Machine-learning estimates, not calculations

According to estimated HSE06, Se migration by the vacancy mechanism in CdTe (F-43m) (zinc-blende, on Te's site, paired with a vacancy of Te, charge +1) has a migration barrier of 1.55 eV.
According to estimated HSE06, As_C + V_C complex with charge -2 in SiC (4H) has a kinetic barrier to long-range diffusion of 3.42 eV.
According to ML-estimated r2SCAN, N interstitial, q = +1 in In2O3 (Ia-3) (bixbyite) has a migration energy of 1.55 eV.
At the surrogate r2SCAN level, the interstitial Co atom in the +1 charge state in Sc2O3 (Ia-3) (bixbyite) shows a kinetic barrier to long-range diffusion of 1.5 eV.
According to surrogate HSE06, W on interstitial sites, q = +4 in SnO2 (rutile) has a rate-limiting migration barrier of 1.62 eV.
According to estimated r2SCAN, interstitial Ag atoms in the -1 charge state in orthorhombic Si2N2O has a migration enthalpy of 0.44 eV.
At the ML-estimated r2SCAN level, Au migration by the interstitial mechanism in BN (F-43m) (zinc-blende, charge +1) shows an energy barrier for diffusion (excluding formation) of 1.27 eV.
According to ML-r2SCAN, the +2 state of the interstitial Ru atom in silicon has a migration enthalpy of 1.33 eV.
At the ML-r2SCAN level, F_As + V_As complex, q = -1 in GaAs (F-43m) (zinc-blende) shows a diffusion barrier of 2.65 eV.
At the ML-predicted HSE06 level, Hf migration by the interstitial mechanism in AlN (P63mc) (wurtzite, charge +2) shows a diffusion barrier of 2.01 eV.